{"formula": "Hf3PN (1 3 1) surface", "sg": "No. 63", "xc": "ML-DFT-r2SCAN", "work function Φ [eV]": 3.56}
{"formula": "LiTa6O6", "sg": "P4/mmm", "case": "(100) surface", "xc": "ML-DFT-r2SCAN", "work function Φ [eV]": 3.55}
{"formula": "Zr3Cd2B4 (0001) surface", "sg": "No. 160", "xc": "ML-DFT-r2SCAN", "work function Φ [eV]": 4.34}
{"formula": "BaMgAuAl2 (1 0 0) surface", "sg": "No. 44", "xc": "ML-DFT-r2SCAN", "work function Φ [eV]": 3.42}
{"formula": "Re12Fe17 (1 1 0) surface", "sg": "No. 217", "xc": "ML-DFT-r2SCAN", "work function Φ [eV]": 4.64}
{"formula": "YZr2Al3Zn4 (0 1 0) surface", "sg": "No. 65", "xc": "ML-DFT-r2SCAN", "work function Φ [eV]": 3.99}
{"formula": "SrZnGe (0001) surface", "sg": "No. 194", "xc": "ML-DFT-r2SCAN", "work function Φ [eV]": 1.58}
{"formula": "ScVPd6", "sg": "P4/mmm", "case": "(100) surface", "xc": "ML-DFT-r2SCAN", "work function Φ [eV]": 4.48}